# A fitted model's guesses for real and hypothetical materials

[ML-r²SCAN+rVV10] Ag (111)/Sc-terminated aluminium diboride-structured ScB2 (11−21) (remark: this method failed a lab check): work of separation = 1.88 J/m2